Machine-learning estimates, not calculations

- P6222 NbSi2(10-10) on Fd-3m Ag2MoO4(110): estimated r2SCAN+rVV10 (remark: this method failed a lab check: work of separation) separation work 2.74 J/m^2
- hexagonal ZnO(10-10) with an orthorhombic Bi<sub>2</sub>SiO<sub>5</sub>(100) overlayer: estimated r2SCAN+rVV10 separation work 1.29 J/m^2
- P4/nmm Ba2OTe(001) on R-3 MnTiO3(10-14): estimated r2SCAN+rVV10 separation work 0.57 J/m^2
- P6/mmm TiB2(10-11) on Fd-3m YIr2(110): estimated r2SCAN+rVV10 separation work 4.14 J/m^2
- orthorhombic Ca<sub>2</sub>SnO<sub>4</sub>(010) with a pyrite CuS<sub>2</sub>(110) overlayer: estimated r2SCAN+rVV10 (remark: this method failed a lab check: work of separation) separation work 1.14 J/m^2
- hexagonal Hf<sub>5</sub>Ge<sub>3</sub>(0001) with an α-Ga(001) overlayer: estimated r2SCAN+rVV10 separation work 3.27 J/m^2
- hexagonal LaCu<sub>2</sub>(10-11) with a cubic LuRh<sub>2</sub>(100) overlayer: estimated r2SCAN+rVV10 separation work 3.18 J/m^2
- Pm-3m YbPd(111) on R-3c Al2O3(0001): estimated r2SCAN+rVV10 (remark: this method failed a lab check: work of separation) separation work 2.54 J/m^2
- P4/nmm InBi(001) on Fm-3m Tl2PtCl6(111): estimated r2SCAN+rVV10 (remark: this method failed a lab check: work of separation) separation work 0.31 J/m^2
- cubic AlAs(111)A with a body-centered cubic Nb(111) overlayer: estimated r2SCAN+rVV10 (remark: this method failed a lab check: work of separation) separation work 3.23 J/m^2
- cubic GaP(100) with a cubic SrTiO<sub>3</sub>(110) overlayer: estimated r2SCAN+rVV10 separation work 0.68 J/m^2
- Pm-3n Nb3Au(100) on P4/mmm Ca3BN3(110): estimated r2SCAN+rVV10 (remark: this method failed a lab check: work of separation) separation work 2.31 J/m^2